Rough figures, taken from calculations and perturbed at random.

Based on approximate r2SCAN+rVV10 with HSE06 band edges, the p-type Schottky barrier for Fd-3m LaRh2(110) on a F-43m SiC(110) substrate (remark: this method failed a lab check: a barrier's change between two metals on one substrate) is estimated at 2.3 eV.
Density functional theory with approximate r2SCAN+rVV10 with HSE06 band edges puts the p-type Schottky barrier for a TaS2 contact to ML MoSi2N4 (remark: this method failed a lab check: a barrier's change between two contacts, against spectra) at about 0.7 eV.
In the approximate r2SCAN with hybrid band edges description of amorphous Zn0.9Al0.1O1.05 on GaN (remark: a learned potential made the glass), the VBO (barrier for holes) is about 0.53 eV.
When the amorphous Ta0.6Zn0.4O1.63N0.18/Ge interface (remark: a learned potential made the glass; this method failed its lab check) is treated with approximate r2SCAN with hybrid band edges, the VBO (barrier for holes) is 2.53 eV.
Within the approximate r2SCAN with HSE06 band edges approximation, the p-type Schottky barrier for the AlN(0001)–YNi5 interface (remark: this method failed its lab check) takes the value about 3.1 eV.
Within the approximate r2SCAN with hybrid band edges approximation, the VBO (barrier for holes) for the amorphous Ga0.8Si0.2O0.97N0.42/4H-SiC interface (remark: a learned potential made the glass) takes the value about 1.3 eV.
For the p-type Schottky barrier for the ZnO(0001)–TiRu interface (remark: this method failed its lab check), the approximate r2SCAN with HSE06 band edges value is 3.6 eV.
The predicted p-type Schottky barrier for the 4H-SiC(000-1)–AuCu3 interface (remark: this method failed its lab check), using approximate r2SCAN with HSE06 band edges, is 1.92 eV.
The approximate r2SCAN+rVV10 with HSE06 band edges prediction for the p-type Schottky barrier of an As(0001) contact to ML SnSe2 (remark: this method failed a lab check: a barrier's change between two contacts, against spectra) is about 1.31 eV.
In the case of Ni2Si on diamond(111) (remark: this method failed its lab check), the p-type Schottky barrier from approximate r2SCAN with HSE06 band edges is about 1.00 eV.
This section concerns the InAs(001)–PtSn2 interface (remark: this method failed its lab check), whose p-type Schottky barrier in approximate r2SCAN with HSE06 band edges is -0.1 eV.
The approximate r2SCAN with HSE06 band edges data give the p-type Schottky barrier for the 3C-SiC(110)–Ti3Au interface (remark: this method failed its lab check) as 2.0 eV.
Within approximate r2SCAN with HSE06 band edges, the p-type Schottky barrier for the AlN(000-1)–ScH2 interface (remark: this method failed its lab check) comes to about 3.30 eV.
